ML-r2SCAN+U predicts that Ga₃MnO₆ (space group I4cm) has a conduction-band effective mass of 5.4 m0. ML-r2SCAN+rVV10 gives CrLi₂F₆ (space group P2₁/m) a conduction-band effective mass of 16.2 m0. ML-r2SCAN+U predicts that PdSO₄·H₂O (space group C2/c) has a conduction-band effective mass of 5.0 m0. ML-r2SCAN+U gives AgZnU₂Li₈F₂₀ (space group P2₁) a conduction-band effective mass of 36 m0. ML-r2SCAN+rVV10 predicts that AlScSe₃ (space group Cc) has a conduction-band effective mass of 1.31 m0. ML-DFT (r2SCAN) predicts that barium tungstate (space group I4₁/amd) has a conduction-band effective mass of 0.91 m0. ML-DFT (r2SCAN) predicts that Cu₂BiGdS₂Te₂ (space group P4mm) has a conduction-band effective mass of 0.248 m0. ML-DFT (r2SCAN) predicts that CaGdThP₃O₁₂ (space group P1) has a conduction-band effective mass of 48 m0. ML-DFT (r2SCAN) predicts that Mn₂Cu₂O₇ (space group Fdd2) has a conduction-band effective mass of 2.8 m0. ML-r2SCAN+rVV10 gives AlSi₄Sb₃F₂ (space group P2/m) a conduction-band effective mass of 0.33 m0. ML-r2SCAN+rVV10 predicts that IrLaO₂Br₂ (space group P4mm) has a conduction-band effective mass of 0.57 m0. ML-DFT (r2SCAN) predicts that UCsO₃F (space group P2₁/m) has a conduction-band effective mass of 26.3 m0. ML-r2SCAN+rVV10 predicts that Ga₂Ca₁₀C₄I₃N₁₃ (space group P-1) has a conduction-band effective mass of 0.73 m0. ML-r2SCAN+rVV10 gives CrSbBr₆ (space group C2) a conduction-band effective mass of 4.3 m0. ML-r2SCAN+rVV10 predicts that Al₄MgCaTe₄S₄ (space group P-1) has a conduction-band effective mass of 0.57 m0. ML-r2SCAN+rVV10 gives C30H22Cl2N2O4Pt (space group P-1) a conduction-band effective mass of 7.5 m0. ML-DFT (r2SCAN) predicts that BiNiNa₂F₇ (space group P6/mmm) has a conduction-band effective mass of 3.2 m0. ML-DFT (r2SCAN) predicts that AlCu₂Sr₂F₁₂ (space group P-1) has a conduction-band effective mass of 15.7 m0. ML-DFT (r2SCAN) gives ThAlSbO₆ (space group P312) a conduction-band effective mass of 0.60 m0. ML-r2SCAN+U predicts that Mo₄VSc₃O₁₂ (space group P2₁2₁2₁) has a conduction-band effective mass of 17.6 m0. ML-r2SCAN+rVV10 gives N₁₈H₄₂B₂₀ (space group P-1) a conduction-band effective mass of 4.9 m0. ML-HSE06 with spin-orbit coupling where it matters, over all directions predicts that Te₃As₂S₃ (space group P3₂21) (carriers: electrons) has a conduction-band effective mass of 0.38 m0. ML-r2SCAN+rVV10 gives Al₂K₂Te₃S (space group C2) a conduction-band effective mass of 0.43 m0. ML-DFT (r2SCAN) predicts that hafnium tetrafluoride (space group C2/c) has a conduction-band effective mass of 1.87 m0. ML-r2SCAN+rVV10 predicts that C₁₄H₁₀O₆U (space group P3m1) has a conduction-band effective mass of 31 m0. ML-r2SCAN+rVV10 gives PrK₂I₅ (space group Pnma) a conduction-band effective mass of 1.71 m0. ML-r2SCAN+rVV10 gives N₁₀H₇F₂SrO₂ (space group P-1) a conduction-band effective mass of 13.4 m0. ML-r2SCAN+rVV10 predicts that Tl₄AtBr₃ (space group Cmmm) has a conduction-band effective mass of 0.29 m0. ML-DFT (r2SCAN) gives Be₃BO₇P (space group Cm) a conduction-band effective mass of 0.60 m0. ML-r2SCAN+rVV10 predicts that ScY₃S₆ (space group Ia-3) has a conduction-band effective mass of 0.80 m0. ML-DFT (r2SCAN) gives SrPr2Ti3O10 (space group Cmcm) a conduction-band effective mass of 0.75 m0. ML-r2SCAN+rVV10 predicts that LiH₂SeI (space group Pmma) has a conduction-band effective mass of 0.52 m0.